compound, space group, theory, estimated band gap [eV]
Zn₄In₅Bi₂, #2, ML-DFT-r2SCAN, 0.0
Sr₂AuGa₄Ge₃, #115, ML-DFT-r2SCAN, 0.0
LuYO3, C2, ML-DFT-r2SCAN, 4.4
Ge2BeH2, P2/m, ML-r2SCAN+rVV10, 0.4